the amorphous Pr0.7Ba0.3O0.82N0.35/4H-SiC interface was studied in ML-r²SCAN with hybrid band edges (remark: a learned potential made the glass; this method failed a lab check; 4f levels left out), where its conduction-band offset ΔEc (insulator minus the semiconductor) equals -0.68 eV.
amorphous Zr0.8Ga0.2O1.9 on monolayer MoTe2 was studied in ML-r²SCAN with hybrid band edges (remark: a learned potential made the glass; this method failed a lab check), where its conduction-band offset ΔEc (insulator minus the semiconductor) equals 1.28 eV.